# Approximate values from a learned model for possibly hypothetical materials (not first-principles results)

formula & symmetry & case & functional & median free path (heat carriers) [nm] \\
\hline
BaV$_2$SiO$_8$ & C2/m & evaluated at temperature T = 300 K & ML-r²SCAN & 3.31 \\
K$_6$Li$_3$GdTaFe$_3$O$_{13}$ & P2$_1$/m & evaluated at temperature T = 300 K & ML-r²SCAN & 17.2 \\
magnesium ruthenium oxide (MgRu$_2$O$_6$) & P4$_2$/mnm & evaluated at temperature T = 300 K & ML-r²SCAN & 75 \\
barium beryllium arsenide (BaBe$_2$As$_2$) & P$\bar{3}$m1 & evaluated at temperature T = 300 K & ML-r²SCAN & 32.3 \\
BiSc$_3$(BO$_3$)$_4$ & P$\bar{1}$ & evaluated at temperature T = 300 K & ML-r²SCAN & 18.9 \\
Sr2SnO2S2 & C2/m & at 300 K & ML-r²SCAN & 23.9 \\
Pb$_2$ZnGeSe$_2$S$_2$ & Pmn2$_1$ & evaluated at temperature T = 300 K & ML-r²SCAN & 13.1 \\
lithium cerium yttrium sulfide (Li$_4$CeY$_3$S$_8$) & R$\bar{3}$m & evaluated at temperature T = 300 K & ML-r²SCAN+rVV10 & 12.7 \\